According to ML-r2SCAN+rVV10, Br1 H1 Te1 Th1 (R3m, #160) (temperature: 300 K) has a lattice thermal conductivity without isotope scattering of 8.0 W/(m·K).